Nb3Ge/AlGaAs2(001) by ML-r2SCAN meta-GGA -> specific interfacial energy 0.60 J m-2
cubic lead(II) sulfide (space group No. 225), Pd interstitial defect (Pd_i) by ML-HSE06 hybrid DFT (remark: further charges may be stable) -> ε(+/0) − Ev 0.41 eV
Si0.88Ta0.08Sc0.04OxNy glass (N/(N+O) = 0.22) by ML-r2SCAN meta-GGA (remark: a learned potential made the glass) -> predicted bandgap energy with band tails included 2.90 eV
triclinic Sc2SnTe3S2 (space group No. 2) by ML-r2SCAN+rVV10 -> ΔHf -1.21 eV atom⁻¹